| formula | symmetry | method | result |
|---|---|---|---|
| HfFr3F7 | Cm, #8 | ML-HSE06 | predicted energy gap 7.16 eV |
| Co2As3Pd2 | P4mm, #99 | ML-r²SCAN, quasi-harmonic to first order | direction-averaged linear expansion coefficient αL(300 K) computed with the r2SCAN functional 12.3 10⁻⁶/K |
| cubic GeTe(110)/CaSb2O6(10-12) interface | - | ML-r²SCAN+rVV10 with HSE06 band edges | valence band offset of GeTe with respect to CaSb2O6 4.26 eV |
| SrN2H6Se2 | P21/c, #14 | ML-r²SCAN+rVV10 | hole effective mass 1.64 m0 |